La6InBiO12 (P21), at 300 K by ML-r²SCAN => lattice thermal conductivity κl in the absence of isotopic disorder 2.1 W/(m K)
Ag (111) on a ZrO2-terminated BaZrO₃ (001) substrate by ML-r²SCAN+rVV10 with HSE06 band edges => ΦBn 1.8 eV
ordered CaSe₀.₂S₀.₈ (C2/m), Cl_Se defect by ML-DD-RSH-CAM (remark: further charges may be stable) => (0/+1) thermodynamic transition level above the valence band edge 3.8 eV
amorphous La52Nb42Hf6 oxide by ML-r²SCAN with HSE06's shift (remark: a learned potential made the glass; this method failed a lab check) => estimated Eg (Tauc) 4.7 eV
Er₆RuAu₂ (P-62m) by ML-r²SCAN => bulk modulus B0 72 GPa
CuIn₃P₂S₂ (P-4m2), Va_In defect, in the growth that favours it most by ML-r²SCAN+rVV10 with HSE06 band edges (remark: further charges may be stable) => formation energy with the Fermi level at midgap 3.1 eV
N₁₆H₂₂STi (P-1) by ML-r²SCAN+rVV10 => formation energy per atom -0.3 eV/atom
ordered CuSe₀.₅S₀.₅ (P-4m2) by ML-HSE => estimated VBM–CBM gap 0.0 eV
HoH2ClO2 (P-62c), O migration by the vacancy mechanism, charge: -2, path: the easiest by ML-r²SCAN on a learned potential's paths => diffusion barrier 0.7 eV
TaCoP (Pnma), Co–Ta antisite pair, charge: 0 by ML-r²SCAN => site-exchange energy for two neighboring atoms 2.6 eV
C₃H₉N₃O₃ (P-1), Cᵢ defect by ML-DD-RSH-CAM (remark: further charges may be stable) => (-1/0) thermodynamic transition level above the valence band edge 5.9 eV
β-Ga₁.₅In₀.₅O₃–β-Ga₂O₃ heterointerface, coherently strained to (010)-oriented β-Ga₂O₃ by an ML model of a dielectric-dependent hybrid + spin-orbit coupling (remark: this method failed a lab check) => CBM of β-Ga₂O₃ relative to β-In₀.₅Ga₁.₅O₃ 0.5 eV
Li₂HgSiTe₄ (I-4) by ML-DD-r²SCANH with spin-orbit coupling => estimated VBM–CBM gap 2.3 eV
YRh₂ in contact with ZnSe (001) by ML-r²SCAN => interfacial energy -0.2 J/m^2
amorphous Zn88B9Si3 oxynitride with 50% N by ML-r²SCAN (remark: a learned potential made the glass) => static relative permittivity 13
Cl-doped Al at 550 K by ML-r²SCAN => grain boundary segregation free energy -1.4 eV
Ba₃GaGe₂ (Pnma), Ba vacancy (Va_Ba) diffusion, path: the easiest by ML-r²SCAN on a learned potential's paths => diffusion barrier 0.6 eV
LaNi₉Pt₂ (P4/mbm) by ML-r²SCAN => ħω_p 3.5 eV
Zr₂Cu₁₃As₆P₄ (Cmmm) by ML-r²SCAN => shear modulus 38 GPa
AlAs₀.₅₆₂₅P₀.₂₅Sb₀.₁₈₇₅–Ge heterointerface, coherently strained to (110)-oriented ZnSe by ML-HSE06 + spin-orbit coupling (remark: this method failed a lab check) => CBM of Ge relative to AlAs₀.₅₆₂₅P₀.₂₅Sb₀.₁₈₇₅ 0.2 eV
Ac2MnZn3Ga3Co (Pnc2) by ML-r²SCAN => bulk modulus B0 72 GPa
AlSb₀.₈₁₂₅As₀.₁₈₇₅–Ga₀.₃₁₂₅Al₀.₆₈₇₅Sb heterointerface, coherently strained to (001)-oriented GaSb by ML-HSE06 + spin-orbit coupling (remark: this method failed a lab check) => CBM of Al₀.₆₈₇₅Ga₀.₃₁₂₅Sb relative to AlAs₀.₁₈₇₅Sb₀.₈₁₂₅ 0.1 eV
Ga₀.₇₅In₀.₂₅As–Zn₀.₅₆₂₅Mg₀.₄₃₇₅S₀.₇₅Se₀.₂₅ heterointerface, coherently strained to (001)-oriented InP by ML-HSE06 + spin-orbit coupling (remark: this method failed a lab check) => VBM of In₀.₂₅Ga₀.₇₅As relative to Zn₀.₅₆₂₅Mg₀.₄₃₇₅S₀.₇₅Se₀.₂₅ 1.5 eV
ZnGa₂Se₄ (zinc gallium selenide) (I-42m), Va_Se× defect, Se-rich by ML-r²SCAN+rVV10 => E_f 2.9 eV